Neural-network predictions (not calculations):

formula, symmetry, method, remark, result
O in Ag at 550 K, -, ML-r²SCAN, -, GB segregation free energy -0.4 eV
Cs4BeAs2, R-3m, ML-r2SCAN and r2SCAN+rVV10, -, ε(0) 9
InAlSb (In fraction 0.375)–Al₀.₈₇₅Ga₀.₁₂₅As₀.₁₈₇₅Sb₀.₈₁₂₅ heterointerface on a (001) InAs substrate, -, ML-HSE06 + SOC, this method failed a lab check, valence band offset of In₀.₃₇₅Al₀.₆₂₅Sb with respect to Al₀.₈₇₅Ga₀.₁₂₅As₀.₁₈₇₅Sb₀.₈₁₂₅ 0.3 eV
a-Ge₂₅Si₂₉Sb₁₀Se₃₆, -, an ML model of a learned potential, -, density (d) 4.2 g/cm3